# Surrogate-model predictions for known or invented materials

Ba3PCl3 in I4132 | ML-r²SCAN+rVV10 | CBM effective mass: 0.66 m₀
monoclinic FrTe2Mo3AsSe6 in Cc, No. 9 | ML-r²SCAN+rVV10 | CBM effective mass: 1.61 m₀
La4RuBr3O7 in P21/c | ML-r2SCAN meta-GGA | CBM effective mass: 12.8 m₀
hexagonal SrBeGeO4 in P-62m, No. 189 | ML-r2SCAN meta-GGA | CBM effective mass: 0.47 m₀